Estimates for ideal, clean interfaces

Formula; Functional; Remark; Ideal work of separation [J m⁻²]
tetragonal Hf₂Si(101) on top of cubic ZnS(100); ML-estimated r²SCAN+rVV10; this method failed a lab check: work of separation; 2.28
Ce(001) on NbB(010) (CrB structure); ML-estimated r²SCAN+rVV10; this method has passed no lab check, and failed one on pairs that react; 3.52
TiSi₂(010) (Cmcm) on top of tetragonal BaTe₂(112); ML-estimated r²SCAN+rVV10; this method failed a lab check: work of separation; 1.54
trigonal MgO₂H₂(0001) on top of rhombohedral B₆As(0001); ML-estimated r²SCAN+rVV10; -; 0.36
cubic ZrRh₃(110) on top of cubic ZnSe(110); ML-estimated r²SCAN+rVV10; this method failed a lab check: work of separation; 2.28
P6/mmm NdGa2(10-12) on Pm-3m TbHg(100); ML-estimated r²SCAN+rVV10; -; 2.76
cubic YAg(100) on top of cubic LiZnN(110); ML-estimated r²SCAN+rVV10; this method failed a lab check: work of separation; 2.4
cubic PaAs(100) on top of orthorhombic SrNbO₃(010); ML-estimated r²SCAN+rVV10; -; 2.34
F-43m TiNiSn(110) on F-43m ZnSe(110); ML-estimated r²SCAN+rVV10; -; 1.98
TiSi₂(010) (Fddd) on top of trigonal PtSe₂(0001); ML-estimated r²SCAN+rVV10; -; 0.88
cubic SrPd₂(100) on top of cubic KI(100); ML-estimated r²SCAN+rVV10; this method failed a lab check: work of separation; 0.54
cubic TiRu(100) on top of orthorhombic Sr₃SiO(010); ML-estimated r²SCAN+rVV10; this method failed a lab check: work of separation; 1.46